According to an ML model of a dielectric-dependent hybrid+SOC, β-Al1.5Sc0.25Y0.25O3/β-AlIn0.5Ga0.5O3 on β-Al0.75In0.5Ga0.75O3(−201) (remark: this method failed a lab check) has a valence band offset E_v(β-Al1.5Sc0.25Y0.25O3) − E_v(β-AlIn0.5Ga0.5O3) of -0.43 eV.
At the ML-r2SCAN+rVV10 with HSE06 band edges level, Cmcm HfSi2(010) on R-3m RbDyS2(11-20), fit 2 (remark: this method failed a lab check; 4f levels left out) shows a Schottky barrier height for electrons of 0.63 eV.